These calculated values have been blurred a little, so none is exact.

What does approximate HSE give for the trap level E$_{t}$ − E$_{v}$ (-/0) of the N-Si pair (N$_\text{P}$–Si$_\text{Ga}$) in GaP? 2.06 eV.
Checked the approximate r²SCAN free energy of grain boundary segregation for lanthanum in nickel at 900 K and got -2.1 eV.
As for trigonal tin disulfide (0001)/C-type lutetium pyrosilicate (010), the work of separation with approximate r²SCAN+rVV10 comes out at about 0.3 J m⁻².
We report the approximate HSE ΔE$_{m}$ for 3D migration for diffusion of Si-site S via Si vacancies in SiC (No. 216, 3C, q = +1, unpaired electrons: 1) as about 6.42 eV.
Next is a cadmium chloride/PtTeSe heterobilayer (remark: this method failed a lab check: barrier for holes), where approximate r²SCAN+rVV10 with HSE06 band edges puts the valence band offset (PtTeSe relative to CdCl$_{2}$) at about 2.95 eV.
As for W migration by the interstitial mechanism in AlN (P63mc, wurtzite, charge +2, unpaired electrons: 2), the 2D migration barrier in the (0 0 1) plane with approximate r²SCAN comes out at 1.82 eV.
Modelling the indium impurity occupying silicon site 2 in plane 2, surrounded by 4 Si, at an amorphous Ti$_{0.33}$Si$_{0.67}$ contact on silicon (sample 4) with approximate r²SCAN (Ansatz, unrelaxed), one finds that the dopant segregation energy referenced to the bulk is -0.45 eV.
Going by approximate r²SCAN, the energy at the top of the highest solute-atom jump for diffusion of Ta-site Ag via Ta vacancies in TaC (No. 225, rock-salt) (remark: The lowest form has the vacancy as far from the guest as the definition allows, so they may repel, and be kept together only by the definition) should be 0.22 eV.
